Approximate values from a learned model for known or invented materials:

ML-r²SCAN run on CaMn6Ge6 [No. 71] finished: bulk modulus = 84 GPa
ML-r²SCAN run on Zr5VZn4 [No. 123] finished: plasma frequency = 2.02 eV
ML-r²SCAN run on Cs2MgCu6Ni2P7 [No. 123] finished: shear modulus = 29.8 GPa
ML-HSE06 with spin–orbit coupling run on interface of GaAs0.5625P0.4375 with Al0.125Ga0.875As, strained to In0.625Al0.375P (001) (remark: this method failed a lab check) finished: hole barrier from the first layer into the second = -0.03 eV